Estimates, from a fitted model

Columns: ML-estimated fundamental band gap [eV]; ML-estimated melting temperature T_m [K]; ML-estimated average volume per atom [Å³ per atom]
Cs2VAgSe4: 1.4 995 34
Sn2B2O7: 4.5 1570 10.5
Al3In2Ga17N22: 3.2 2036 11.7
As4Pb9Se15: 0.70 911 27
Cs2Bi4Te7: 0.28 922 39
Pd8N7O19: 2.2 637 13.2
SmCu2.9Ag0.1S3: 1.7 1391 17.9
Cs2In3CuSe6: 1.7 1065 32
NaPrAs2S6: 2.1 917 23
SrC2(SO)2: 3.5 799 17.0
KBi0.96Sb0.04Te2 (R-3m): 0.58 1021 36
Ba0.55Eu0.45TiO3: 2.2 1954 12.5
Ag1.92K0.08O3: 1.2 1020 12.6
CdIn4P4S0.7Te0.3 (R3m, rhombohedral): 1.2 1282 26
Na2AlSbS4: 2.4 955 23
SmK2ErS2Se2: 3.2 1715 28
Na2CdSn0.9Ba0.1S4: 2.6 1114 26
In1.95Cu0.05Se2.85: 1.5 1134 28
Nd4GaBiS9: 2.0 1557 23
La4TlSbS9: 2.1 1464 25
SrP6: 1.7 1030 22
Rb3Ta3Ag6As4Se18: 1.6 922 26
FeCd4O5: 2.0 1511 12.7
Zn0.9Hg0.1S: 2.9 1661 20
RbGaGeO4 (Fdd2, orthorhombic): 5.2 1371 16.4
Cd2InAgSe4: 1.1 1259 28
KDy5PbO9: 3.8 2026 15.2
MgY2S4: 3.3 1840 24
Co2Bi0.25Sb0.75VO6: 1.9 1508 11.6
Fe3Br7: 3.6 751 27
YCrS4: 1.3 1446 19.8
Nb2OBr2: 1.0 1251 21